ML estimates for materials that may not exist

- CuCoTiS4 [Imma]: ML-GGA-PBEsol intrinsic resistivity at 300 K 84 uOhm cm